ML estimates for possibly hypothetical materials.

ML-HSE06 + SOC gives a Si0.6875Ge0.3125/Si0.3125Ge0.6875 heterostructure, strained to Ge0.9Sn0.1 (110) (remark: this method failed a lab check) an Ev(Si0.6875Ge0.3125) - Ev(Si0.3125Ge0.6875) of -0.20 eV.
ML-HSE06 + SOC predicts that an In0.75Al0.25As/In0.0625Ga0.9375As0.6875Sb0.3125 heterostructure, strained to GaSb (110) (remark: this method failed a lab check) has an Ev(In0.75Al0.25As) - Ev(In0.0625Ga0.9375As0.6875Sb0.3125) of -0.47 eV.
ML-HSE06 + SOC predicts that an In0.25Al0.6875Ga0.0625As0.75P0.25/In0.5625Al0.4375P heterostructure, strained to In0.5625Al0.4375P (001) (remark: this method failed a lab check) has an Ev(In0.25Al0.6875Ga0.0625As0.75P0.25) - Ev(In0.5625Al0.4375P) of 0.27 eV.
ML-HSE06 + SOC predicts that a CdS0.375Se0.625/AlSb heterostructure, strained to InP (001) (remark: this method failed a lab check) has an Ev(CdS0.375Se0.625) - Ev(AlSb) of -1.50 eV.
ML-HSE06 + SOC predicts that In0.125Ga0.875N/AlN on GaN(10−10) (remark: this method failed a lab check) has an Ev(In0.125Ga0.875N) - Ev(AlN) of 0.76 eV.
ML-HSE06 + SOC predicts that an In0.3125Ga0.6875As/AlAs heterostructure, strained to InP (001) (remark: this method failed a lab check) has an Ev(In0.3125Ga0.6875As) - Ev(AlAs) of 0.47 eV.
ML-HSE06 + SOC gives an In0.125Ga0.875N/In0.1875Al0.25Ga0.5625N heterostructure, strained to Al0.0625Ga0.9375N (0001) (remark: this method failed a lab check) an Ev(In0.125Ga0.875N) - Ev(In0.1875Al0.25Ga0.5625N) of 0.13 eV.
ML-HSE06 + SOC gives an Al0.625Ga0.375Sb/InAs0.8125P0.1875 heterostructure, strained to In0.4375Ga0.5625As (001) (remark: this method failed a lab check) an Ev(Al0.625Ga0.375Sb) - Ev(InAs0.8125P0.1875) of 0.59 eV.
ML-HSE06 + SOC predicts that In0.75Ga0.25As0.8125Sb0.1875/MgS0.8125Se0.1875 on GaAs(001) (remark: this method failed a lab check) has an Ev(In0.75Ga0.25As0.8125Sb0.1875) - Ev(MgS0.8125Se0.1875) of 2.54 eV.
ML-HSE06 + SOC predicts that In0.375Ga0.625As0.125Sb0.875/In0.5625Al0.4375As on GaSb(001) (remark: this method failed a lab check) has an Ev(In0.375Ga0.625As0.125Sb0.875) - Ev(In0.5625Al0.4375As) of 0.72 eV.
ML-HSE06 + SOC gives an InSb/Hg0.5Mg0.5S0.875Te0.125 heterostructure, strained to GaAs0.875P0.125 (001) (remark: this method failed a lab check) an Ev(InSb) - Ev(Hg0.5Mg0.5S0.875Te0.125) of 2.11 eV.
ML-HSE06 + SOC predicts that ZnS0.5625Te0.4375/Cd0.0625Mg0.9375S0.5625Se0.4375 on GaAs(001) (remark: this method failed a lab check) has an Ev(ZnS0.5625Te0.4375) - Ev(Cd0.0625Mg0.9375S0.5625Se0.4375) of 1.51 eV.
ML-HSE06 + SOC gives an In0.875Ga0.125As/AlAs0.625Sb0.375 heterostructure, strained to In0.5Ga0.5As (001) (remark: this method failed a lab check) an Ev(In0.875Ga0.125As) - Ev(AlAs0.625Sb0.375) of 0.19 eV.
ML-HSE06 + SOC predicts that an Al0.875Ga0.125As0.3125Sb0.6875/Al0.6875Ga0.3125Sb heterostructure, strained to Zn0.25Cd0.75Se (001) (remark: this method failed a lab check) has an Ev(Al0.875Ga0.125As0.3125Sb0.6875) - Ev(Al0.6875Ga0.3125Sb) of -0.35 eV.
ML-HSE06 + SOC gives an In0.4375Al0.3125Ga0.25P/Hg0.3125Zn0.6875S0.5625Se0.4375 heterostructure, strained to In0.25Ga0.75P (001) (remark: this method failed a lab check) an Ev(In0.4375Al0.3125Ga0.25P) - Ev(Hg0.3125Zn0.6875S0.5625Se0.4375) of 0.21 eV.
ML-HSE06 + SOC predicts that Zn0.3125Cd0.6875Se/GaSb on InP(001) (remark: this method failed a lab check) has an Ev(Zn0.3125Cd0.6875Se) - Ev(GaSb) of -1.63 eV.
ML-HSE06 + SOC gives a GaAs0.0625P0.3125Sb0.625/Al0.0625Ga0.9375As0.1875P0.8125 heterostructure, strained to GaAs (110) (remark: this method failed a lab check) an Ev(GaAs0.0625P0.3125Sb0.625) - Ev(Al0.0625Ga0.9375As0.1875P0.8125) of 0.98 eV.
ML-HSE06 + SOC predicts that a Ge/Al0.9375Ga0.0625P heterostructure, strained to Si0.5Ge0.5 (001) (remark: this method failed a lab check) has an Ev(Ge) - Ev(Al0.9375Ga0.0625P) of 1.62 eV.
ML-HSE06 + SOC predicts that an In0.6875Al0.125Ga0.1875As0.875Sb0.125/In0.9375Ga0.0625As heterostructure, strained to GaAs0.25Sb0.75 (001) (remark: this method failed a lab check) has an Ev(In0.6875Al0.125Ga0.1875As0.875Sb0.125) - Ev(In0.9375Ga0.0625As) of 0.05 eV.
ML-HSE06 + SOC gives an In0.75Ga0.25As0.5Sb0.5/GaAs0.1875Sb0.8125 heterostructure, strained to GaSb (001) (remark: this method failed a lab check) an Ev(In0.75Ga0.25As0.5Sb0.5) - Ev(GaAs0.1875Sb0.8125) of -0.14 eV.
ML-HSE06 + SOC gives a Si0.28125Ge0.71875/Si0.75Ge0.25 heterostructure, strained to Si (110) (remark: this method failed a lab check) an Ev(Si0.28125Ge0.71875) - Ev(Si0.75Ge0.25) of 0.51 eV.
ML-HSE06 + SOC predicts that a GaN/In0.1875Al0.1875Ga0.625N heterostructure, strained to Al0.8125Ga0.1875N (0001) (remark: this method failed a lab check) has an Ev(GaN) - Ev(In0.1875Al0.1875Ga0.625N) of -0.12 eV.
ML-HSE06 + SOC predicts that Al0.3125Ga0.6875As0.625Sb0.375/In0.6875Al0.25Ga0.0625As0.9375Sb0.0625 on InP(001) (remark: this method failed a lab check) has an Ev(Al0.3125Ga0.6875As0.625Sb0.375) - Ev(In0.6875Al0.25Ga0.0625As0.9375Sb0.0625) of 0.20 eV.
ML-HSE06 + SOC predicts that an In0.1875Al0.0625Ga0.75Sb/AlSb heterostructure, strained to Al0.0625Ga0.9375Sb (001) (remark: this method failed a lab check) has an Ev(In0.1875Al0.0625Ga0.75Sb) - Ev(AlSb) of 0.48 eV.
ML-HSE06 + SOC gives a Zn0.5Cd0.375Mg0.125S/In0.1875Al0.4375Ga0.375As0.8125P0.1875 heterostructure, strained to GaAs (001) (remark: this method failed a lab check) an Ev(Zn0.5Cd0.375Mg0.125S) - Ev(In0.1875Al0.4375Ga0.375As0.8125P0.1875) of -1.38 eV.
ML-HSE06 + SOC gives an In0.25Al0.125Ga0.625As/In0.25Al0.75As0.6875P0.3125 heterostructure, strained to GaAs (001) (remark: this method failed a lab check) an Ev(In0.25Al0.125Ga0.625As) - Ev(In0.25Al0.75As0.6875P0.3125) of 0.52 eV.
ML-HSE06 + SOC gives a CdSe0.875Te0.125/MgTe heterostructure, strained to Cd0.5625Mg0.4375Te (001) (remark: this method failed a lab check) an Ev(CdSe0.875Te0.125) - Ev(MgTe) of 0.29 eV.
ML-HSE06 + SOC gives Hg0.25Zn0.75S0.1875Se0.8125/In0.4375Al0.5Ga0.0625As on Ge(110) (remark: this method failed a lab check) an Ev(Hg0.25Zn0.75S0.1875Se0.8125) - Ev(In0.4375Al0.5Ga0.0625As) of -0.62 eV.
ML-HSE06 + SOC gives a Si/Ge0.96875Sn0.03125 heterostructure, strained to Ge (001) (remark: this method failed a lab check) an Ev(Si) - Ev(Ge0.96875Sn0.03125) of -0.59 eV.
ML-HSE06 + SOC gives an In0.4375Al0.5625As0.8125P0.1875/InAs0.9375P0.0625 heterostructure, strained to InAs0.0625P0.9375 (110) (remark: this method failed a lab check) an Ev(In0.4375Al0.5625As0.8125P0.1875) - Ev(InAs0.9375P0.0625) of -0.46 eV.
ML-HSE06 + SOC gives an In0.3125Al0.6875As/In0.5Al0.5As heterostructure, strained to InP (001) (remark: this method failed a lab check) an Ev(In0.3125Al0.6875As) - Ev(In0.5Al0.5As) of -0.02 eV.
ML-HSE06 + SOC predicts that a CdS/InAs heterostructure, strained to InP (001) (remark: this method failed a lab check) has an Ev(CdS) - Ev(InAs) of -1.48 eV.